Machine-learning estimates, not calculations

Task: estimate the ML-predicted HSE06 result for Cu hopping between interstitial positions in rock-salt magnesium oxide [Fm-3m] (q = -1).
Answer: migration barrier 0.81 eV

Task: estimate the ML-HSE06 result for a substitutional As impurity at the O site next to a substitutional Cd impurity at the Ge site (AsO–CdGe) in α-quartz germanium dioxide (remark: shallow levels aren't counted).
Answer: transition level ε(2+/+) measured from the VBM 2.17 eV

Task: estimate the ML-predicted r2SCAN result for H hopping between interstitial positions in orthorhombic nickel monosilicide [Pnma].
Answer: migration barrier 0.56 eV

Q: What does ML-HSE06 give for Li at an interstitial site next to a native O interstitial (Li_i–O_i) in baddeleyite-type hafnium oxide?
A: The E_b (positive = bound) for neutral defects is 3.19 eV.

Q: What does ML-predicted HSE06 give for a substitutional N impurity at the O site next to K at an interstitial site (N_O–K_i) in rutile titanium dioxide [P42/mnm]?
A: The E_b (positive = bound) for (N_O–K_i)^6+ from N_O^5+ + K_i^+ is 0.02 eV.

Q: What does ML-estimated HSE06 give for Al on B's site next to Li on B's site in BN [F-43m]?
A: The E_b (positive = bound) for neutral defects is 0.44 eV.

Task: estimate the ML-predicted HSE06 result for a substitutional Ca impurity at the Ga site next to a substitutional Nb impurity at the Ga site (CaGa–NbGa) in β-gallium oxide [C2/m] (remark: shallow levels aren't counted).
Answer: transition level ε(0/−) measured from the VBM 4.02 eV

Task: estimate the surrogate HSE06 result for a substitutional Mg impurity at the Si site next to antisite Si on the Hf sublattice (MgSi–SiHf) in tetragonal HfSiO4 (hafnium silicate) [I41/amd].
Answer: E_b (positive = bound) for (Mg_Si–Si_Hf)^- from Mg_Si^- + Si_Hf^0 1.26 eV

Q: What does estimated r2SCAN give for Si hopping between interstitial positions in zinc-blende aluminum arsenide [F-43m] (q = +2)?
A: The migration barrier is 1.07 eV.

Task: estimate the ML-HSE06 result for As on Si's site next to interstitial Li in 4H-SiC [P63mc].
Answer: E_b (positive = bound) for E_F at midgap -0.39 eV

Task: estimate the ML-HSE06 result for a substitutional Br impurity at the N site next to a substitutional Ti impurity at the Al site (BrN–TiAl) in wurtzite aluminum nitride [P63mc].
Answer: E_b (positive = bound) for (Br_N–Ti_Al)^- from Br_N^0 + Ti_Al^- 1.03 eV

Q: What does ML-estimated HSE06 give for Li on Al's site next to Li on Al's site in alpha-Al2O3 [R-3c] (remark: shallow levels aren't counted)?
A: The transition level ε(2+/+) measured from the VBM is 0.39 eV.

Q: What does ML-estimated HSE06 give for a substitutional O impurity at the Se site next to a substitutional Sn impurity at the W site (OSe–SnW) in 2H-tungsten diselenide?
A: The E_b (positive = bound) for E_F at the VBM is 0.23 eV.

Task: estimate the ML-HSE06 result for Li at an interstitial site next to vanadium at an interstitial site in baddeleyite (zirconia).
Answer: E_b (positive = bound) for (Li_i–vanadium_i)^4+ from Li_i^+ + vanadium_i^3+ -0.27 eV

Q: What does ML-HSE06 give for a substitutional Li impurity at the Al site next to a substitutional Na impurity at the La site (LiAl–NaLa) in rhombohedral lanthanum aluminate [R-3c]?
A: The E_b (positive = bound) for E_F at the CBM is -0.63 eV.

Q: What does estimated HSE06 give for a P vacancy next to C at an interstitial site (V_P–C_i) in zinc-blende indium phosphide [F-43m] (remark: shallow levels aren't counted)?
A: The transition level ε(+/0) measured from the VBM is 1 eV.